# Learned estimates of DFT results for known or invented materials (not calculations)

hexagonal Cu14SnSi in P-6m2; ML-r²SCAN; colour parameter L* 85.1
tetragonal Y2CuAu3Ga4 in P-4m2; ML-r²SCAN; stiffness matrix element C66 30.4 GPa
tetragonal TaTe4 (100)/hexagonal AlN (10-10) interface; ML-r²SCAN+rVV10; shortest nearest-neighbour distance across the interface 2.54 angstrom
hexagonal Sr3SbBO3 in P63/mmc; ML-r²SCAN; mean energy of the longitudinal polar phonons 36.5 meV
Ag2LaBiS4 in P2/m; ML-r²SCAN+rVV10; energy spacing of the two uppermost valence bands 0.592 eV
Sn2Ti2O7 in Fd-3m; ML-r²SCAN; polaron effective mass mp* (holes) 3.15 mₑ
orthorhombic FrLi2CrH6 in Pnnm; ML-r²SCAN shifted to the HSE06 gap; birefringence at 589 nm 0.0209
monoclinic RbCaCuH4 in P21/m; ML-r²SCANh; predicted band gap in the presence of spin-orbit coupling 3.63 eV
monoclinic C5H9Cl2O3V in C2/c; ML-r²SCAN; hole polaron binding energy 159 meV
tetragonal CdPdPbF6 in P4/nbm; ML-r²SCAN+rVV10; vl 3.94 km/s
Ti3Pd3Pt3W3C4 in Cmm2; ML-r²SCAN; Drude plasma energy (maximum over directions) 3.79 eV
(010)-oriented monoclinic Al2S3 surface in Cc, from the bulk band edges; ML-HSE; electron affinity χ 3.15 eV